Machine-learning estimates, not calculations

Task: estimate the ML-r²SCAN+rVV10 result for P213 ZrOS (110) on top of Pm-3m SrTiO3 (110).
Answer: work of separation 1.48 J/m2

Task: estimate the ML-r²SCAN+rVV10 result for the corundum-structured Al2O3 (0001)–Fe (110) interface (remark: this method failed a lab check: a work of adhesion's change between two substrates).
Answer: work of separation 1.65 J/m2

Task: estimate the ML-r²SCAN+rVV10 result for I4/mcm CuAl2 (211) on top of Pm-3m SrHg (111).
Answer: work of separation 1.7 J/m2

Q: What does ML-r²SCAN+rVV10 give for P4/mmm TaRu(110) on Fm-3m Au(111)?
A: The work of separation is 3.46 J/m2.

Q: What does ML-r²SCAN+rVV10 give for Pnma IrGe(011) on Fm-3m AcH2(111)?
A: The work of separation is 2.19 J/m2.

Task: estimate the ML-r²SCAN+rVV10 result for R-3m LiPb(11-20) on P-3m1 SiTe2(0001).
Answer: work of separation 0.76 J/m2

Q: What does ML-r²SCAN+rVV10 give for Cmcm ZrGe2 (010) on top of P4/mmm MnPt (110)?
A: The work of separation is 3.74 J/m2.

Task: estimate the ML-r²SCAN+rVV10 result for Pm-3m TbMg (111) on top of Pm-3m NdCd (111).
Answer: work of separation 2.37 J/m2

Task: estimate the ML-r²SCAN+rVV10 result for Pnma CaZrO3 (010) on top of I-42d CuGaS2 (101).
Answer: work of separation 0.87 J/m2

Task: estimate the ML-r²SCAN+rVV10 result for I4/mcm W2B (211) on top of Im-3m Na (110).
Answer: work of separation 1.55 J/m2

Q: What does ML-r²SCAN+rVV10 give for Im-3m Li (100) on top of I41/amd GdVO4 (110) (remark: this method failed a lab check: work of separation)?
A: The work of separation is 1.5 J/m2.

Q: What does ML-r²SCAN+rVV10 give for Pm-3m TbHg (110) on top of P63/mmc MnSb (10-10)?
A: The work of separation is 2.01 J/m2.